hexagonal InGaO₃(112̄0) covered by cubic titanium carbide (100) by ML-r2SCAN+rVV10 with HSE06 band edges (remark: this method failed a lab check) => hole barrier 2.85 eV
cubic indium antimonide (100) covered by tetragonal HfSiS(001) by ML-r2SCAN+rVV10 with HSE06 band edges (remark: this method failed a lab check) => hole barrier -0.17 eV
t-ZrO₂(001) covered by tetragonal TaRu(110), coincidence cell 2 by ML-r2SCAN+rVV10 with HSE06 band edges (remark: this method failed a lab check) => hole barrier 4.59 eV
orthorhombic dicalcium silicate (100) covered by hexagonal LaCu₂(101̄1) by ML-r2SCAN+rVV10 with HSE06 band edges (remark: this method failed a lab check) => hole barrier 4.64 eV